Machine-learning estimates, not calculations

At the ML-HSE06 level, a Sn_Ga substitution beside niobium at a gallium site in wurtzite GaN [P63mc] shows a binding energy (positive if they attract) (Nb_Ga(+2) + Sn_Ga(+1) → Nb_Ga–Sn_Ga(+3)) of -0.86 eV.
At the surrogate HSE06 level, Ga on O's site next to interstitial H in rhombohedral LaAlO3 shows a binding energy (positive if they attract) (between neutral defects) of 3.18 eV.
According to surrogate HSE06, a complex of silver in place of one silicon atom and an extra, interstitial iron atom in diamond cubic Si [Fd-3m] has a binding energy (positive if they attract) (between neutral defects) of 1.07 eV.
At the ML-estimated HSE06 level, N on Ge's site next to P on Ge's site in germanium shows a charge-conserving binding energy for N_Ge(-1) + P_Ge(+1) → N_Ge–P_Ge(0) of 1.1 eV.
At the surrogate HSE06 level, a complex of magnesium in place of one indium atom and strontium substituting for indium in crystalline InGaZnO4, with Ga and Zn ordered in rows shows a neutral binding energy of 0.55 eV.
According to surrogate HSE06, a complex of a P_Si substitution and a Ni_i interstitial in SiGe, ordered as zinc blende (the real alloy is random) has an energy released by the reaction P_Si(+1) + Ni_i(0) + e⁻ → P_Si–Ni_i(0) of 0.1 eV.
At the surrogate HSE06 level, an In atom occupying a C site beside Al substituting for Si in 4H-SiC shows a complex binding energy with E_F at the conduction band's bottom of -0.74 eV.
According to surrogate HSE06, one H atom in an interstitial position in the first coordination shell of the Fe_Zr substitutional defect in zircon-type ZrSiO4 has a binding energy (positive if they attract) (Fe_Zr(0) + H_i(+1) → Fe_Zr–H_i(+1)) of 0.37 eV.